{"compound": "AlSb(110) contacted by TiAl₃", "method": "ML-r2SCAN", "γ_int [J/m^2]": 1.25}
{"compound": "a-Si-Sr-Ti-O-N (cation ratio Si:Sr:Ti = 57:28:15, N/(N+O) = 0.21)", "method": "ML-r2SCAN", "remark": "a learned potential made the glass", "form. energy [eV per atom]": -2.67}